Surrogate-model predictions

estimated HSE06 hybrid DFT run on anatase TiO₂, Br_O–Fe_Ti finished: binding energy for (Br_O-Fe_Ti)⁴⁺ formed from Br_O³⁺ + Fe_Ti⁺ (energy released on pairing) = -0.07 eV
ML-predicted HSE06 hybrid DFT run on HfSiO4 (I41/amd), Ba on Si's site next to Lu on Hf's site finished: binding energy for neutral pair from neutral constituents (energy released on pairing) = 1.42 eV